Estimates, from a fitted model

For each compound: ML-estimated volume per atom [Å³]; ML-estimated Debye temperature Θ_D [K]; ML-estimated bulk modulus B [gigapascals]
CrB₆Se₁₂ = 23 194 19.3
Ag₂RbTeS₆ = 25 175 21.9
NbFeO₃ = 11.1 459 163
CuH₆B₃S₃I = 15.0 219 14.4
Ba2MnGaSbTe7 = 34 162 27.8
NiMgB₉ = 8.0 958 186
Co₂EuC₃ = 12.2 408 129
Nb₃Cs₂AsSO₁₉ = 17.7 261 31.2
Gd4InGe4Pd2 = 21 263 91
Co₂HCl₅O = 19.8 201 17.9
Sc₃HBr₁₀ = 30 144 12.8
Ag₄NdP₁₂ = 19.5 346 72
Ag₃ScGe₂ = 17.8 253 92
HoP₄H₄NO₁₂ = 11.9 386 37.5
Bi₂Ca₂Sr₂O = 28 230 46.8
La3In4Cl (I4/mcm) = 28 213 59